Machine-learned estimates follow: all values approximate what the named method would give, and none is a calculation or measurement. Some random noise has been added.

The ML-predicted r2SCAN result for the segregation energy per atom (most stable interface position minus a position inside the semiconductor) of interstitial Ti at the a-HfSiO4/Si(001) interface (remark: an idealized interface; a learned potential made the glass) is about 0.1 eV.
Note on the TiN(001)/tungsten carbide-type TaN(10-10) junction incorporating N at an areal density of 7.1 nm^-2 (remark: not checked against measurements): relaxed adhesion energy (work per area to split the interface, minimized over which surface keeps the impurity) with ML-predicted r2SCAN is about 0.13 J m-2.
If you need the Eb (neutral pair from neutral constituents, energy cost of separating the pair) for a Cu dopant on a Ga site complexed with an As vacancy defect in cubic GaAs, ML-predicted HSE06 gives 1.5 eV.
At the ML-predicted r2SCAN+rVV10 level, the impurity-modified work of separation for an overlayer of Ru(0001) on MoO3(100) with 1.2e15 atoms/cm² of S at the buried interface (remark: this method failed a lab check: a work of adhesion's change between two substrates) is 0.61 J m-2.
System: a complex of the Cr interstitial and the Sc interstitial in zinc-blende Si0.5Ge0.5 (chemically ordered alloy); functional: ML-predicted HSE06; complex binding energy (energy cost of separating the pair) for neutral defects: 1.0 eV.
[ML-predicted HSE06] The interstitial-to-cluster binding energy for the Ta_i defect bound to a monovacancy with two Ge substituted in its first shell in diamond cubic Si (Fd-3m) (remark: all defects neutral) is 3.27 eV.
The predicted work of separation (relaxed separated slabs minus the joined interface, per unit area, with the impurity on its preferred side) for a film of Al(111) on MgB-ended MgB2(10-14) with N at 0.44 monolayer coverage at the interface (remark: this method has passed no lab check, and failed one on pairs that react), using ML-predicted r2SCAN+rVV10, is 2.3 J m-2.
The ML-predicted r2SCAN relaxed adhesion energy (work per area to split the interface, minimized over which surface keeps the impurity) for an interface holding a sheet density of 1.2e15 Si atoms per cm² between Rh(111) and MgO(110) (remark: not checked against measurements) is 1.8 J m-2.
The table lists the ML-predicted HSE06 binding energy (positive if they attract) (between neutral defects) for Fe_i-Se_Ge in Ge as about 1.2 eV.
Note that the ML-predicted HSE06 binding energy of the complex (isolated defects minus complex) for neutral defects for the Co$_{B}$-Nb$_{B}$ associate in h-boron nitride (P6$_3$/mmc, #194) is 1.9 eV.
